Fe9Ni3Si12Ti2 [P6/mmm], (0001) surface plane by an ML model of the study of adsorption in HSE06 (starting from r2SCAN's structures) -> HSE06-calculated oxygen adsorption energy ΔE_O -0.5 eV
Co8Hf7 [P-3m1], (01-13) surface plane by ML-r2SCAN -> DFT-r2SCAN adsorption energy of atomic oxygen -3.0 eV
Lu4TaCo5 [Immm], (105) surface by an ML model of the study of adsorption in HSE06 (starting from r2SCAN's structures) -> HSE06-calculated oxygen adsorption energy ΔE_O -2.6 eV
Ir10Zn2Au16Be12Cd2Al3 [Cm], (010) surface by an ML model of the study of adsorption in HSE06+D4 (starting from r2SCAN's structures) -> H adsorption energy (HSE06+D4) -0.2 eV